Neither calculated nor measured, every value below is a machine-learned model's estimate of what the named method would find. Some random noise has been added.

For a system consisting of the first-neighbour pair formed by the Zn interstitial and a single Ga atom replacing Ge in Ge, the estimated HSE06 neutral-pair binding energy is 1.68 eV.
When zinc-blende ZnTe containing the Mo_Zn substitutional defect and an extra Pd atom between lattice sites as nearest neighbours is treated with estimated HSE06, the pair dissociation energy (energy needed to split the neutral pair into isolated neutral defects) is 1.1 eV.
Estimated best-site segregation energy for an interface between NiGe and Si(001) containing the O interstitial (remark: an idealized interface) (estimated r2SCAN): -0.1 eV.
In the estimated HSE06 description of a substitutional H atom and In occupying one Ge site side by side in germanium, the neutral complex binding energy is 1.2 eV.
With estimated HSE06, the binding energy of the added interstitial for Mn at an interstitial site added to the SeV complex in Si (remark: all defects neutral) is about 3.05 eV.
The estimated r2SCAN result for the solute segregation energy (energy with the dopant at its preferred interface site less that with it in the semiconductor) of the Au_i defect at the junction of RhGe (MnP type) and Si(001) (remark: an idealized interface) is -2.4 eV.
Checked the estimated HSE06 pairwise binding energy for a single Ti atom replacing Ge and an extra O atom between lattice sites in adjacent positions in the Ge lattice (remark: all defects neutral) and got about 1.7 eV.
Method: estimated r2SCAN; property: work of separation after relaxation; structure: K(110) on Ti-ended Ti2AlN(0001) (211 MAX structure) with Si impurities at 1.1e15 cm⁻² where the two meet (remark: not checked against measurements); value: about 1.06 J/m².
The short answer is that the estimated HSE06 neutral-pair binding energy (positive when the pair is more stable than its separate neutral parts) for the Cu_i defect with an interstitial S atom as its nearest neighbour in Si (Fd-3m) is about 0.8 eV.
In the estimated HSE06 description of interstitial Li directly beside a single La atom replacing Si in SiGe, ordered as zinc blende (the real alloy is random) (remark: all defects neutral), the binding energy is about 1.63 eV.
Modelling a single B atom replacing Zr as a nearest neighbour of a single Li atom replacing Zr in ZrSiO4 (I41/amd) with estimated HSE06, one finds that the binding energy (separated minus paired, all defects neutral) is 0.95 eV.
For reference, the estimated r2SCAN segregation energy (best interface site versus semiconductor bulk, negative values favour pile-up) for one Nb atom in an interstitial position placed at the PdSi-on-Si(110) interface (remark: an idealized interface) is -1.8 eV.
The value we adopt for the estimated HSE06 trap binding energy (last interstitial only, all species neutral, positive if trapped) of Ge containing a single Ru interstitial attached to the P3V cluster is about 4.0 eV.
Going by estimated r2SCAN, the work of separation for the Zn(0001)-on-B-ended W2B(001) (CuAl2 structure) interface carrying S at an areal density of 4.3 nm^-2 (remark: not checked against measurements) should be 0.76 J/m².
